A machine-learned model estimated all of the following values to approximate the stated functional; they are not calculations or measurements. Some random noise has been added.

[estimated hybrid DFT (HSE06)] The binding energy (positive if they attract) (between neutral defects) for B on Si's site next to Zn on Si's site in diamond cubic Si (Fd-3m) is 0.8 eV.
The value we adopt for the estimated DFT (r2SCAN) relaxed work of separation of the Ga(010)/TaB(111) stack with magnesium at a dose of 6.1e14 cm^-2 between the layers (remark: not checked against measurements) is about 2.5 J m⁻².
Checked the estimated hybrid DFT (HSE06) total association energy (energy released when the vacancy and all dopants come together, all species neutral) for the dopant-decorated vacancy BBiV in diamond cubic silicon (Fd$\bar{3}$m) and got 3.01 eV.
If estimated DFT (r2SCAN) is used for an extra nitrogen atom between lattice sites at the interface between TiSi2 (C54) and SiGe(110) (remark: an idealized interface), the resulting dopant segregation energy (positive if the dopant prefers the semiconductor interior to every interface site) is about -2.25 eV.
The table lists the estimated DFT (r2SCAN) segregation energy (energy change on moving the dopant from inside the semiconductor to its most stable interface site) for an extra zirconium atom between lattice sites at the interface of CuAl on Si(111) (remark: an idealized interface) as about -2.5 eV.
What does estimated hybrid DFT (HSE06) give for the complex binding energy (energy released on pairing) for neutral pair from neutral constituents of a Sb–Sn defect pair (Sb_B–Sn_B) in hexagonal BN? about 1.30 eV.
[estimated hybrid DFT (HSE06)] The pair binding energy for neutral pair from neutral constituents (positive means attraction) for a F atom occupying an O lattice site complexed with a Te atom occupying an O lattice site in rutile TiO₂ (#136) is about -0.97 eV.
In the case of Pd5B2 (relaxed from COD 1525620) on Si(111) with a single palladium interstitial at the interface (remark: an idealized interface), the solute segregation energy (energy with the dopant at its preferred interface site less that with it in the semiconductor) from estimated DFT (r2SCAN) is -1.5 eV.
The segregation energy per atom (most stable interface position minus a position inside the semiconductor) obtained with estimated DFT (r2SCAN) for a single cobalt interstitial at the interface of Ge(001) with an overlayer of La0.6Al0.4O1.5 (remark: an idealized interface; a learned potential made the glass) is -0.5 eV.
Going by estimated DFT (r2SCAN), the relaxed interfacial work of separation for an overlayer of TiAl(101) on NiSi2(111) with sulfur at a dose of 5.0e14 cm^-2 at the buried interface (remark: not checked against measurements) should be 0.4 J m⁻².
In the estimated hybrid DFT (HSE06) description of one nitrogen atom in an interstitial position bound to a vacancy with three Sb on neighbouring lattice sites in α-germanium, the trap binding energy (last interstitial only, all species neutral, positive if trapped) is 1.7 eV.
The estimated DFT (r2SCAN) result for the interfacial dopant segregation energy of an extra platinum atom between lattice sites at the interface that Si(110) forms with HfN (remark: an idealized interface) is about -1.9 eV.
